Estimates from a network trained on simulations (not calculations):

ML-r²SCAN+rVV10 run on C10H13I2HfO4 [P-1] finished: effective mass of a hole (m*h) = 5.9 mₑ
ML-DFT-r2SCAN run on Cu2MgGeSeS3 [Cm] finished: effective mass of a hole (m*h) = 0.96 mₑ